Estimates from a network trained on simulations for known or invented materials.

[ML-r2SCAN] TeSeO4 (space group Cc): hole effective mass mp* = 2.41 m_0
[ML-HSE06 with spin–orbit coupling] In0.8125Ga0.1875As0.875Sb0.125/In0.375Al0.625As0.5625P0.4375 on InAs(001) (remark: this method failed a lab check): CBO (In0.375Al0.625As0.5625P0.4375 relative to In0.8125Ga0.1875As0.875Sb0.125) = 0.85 eV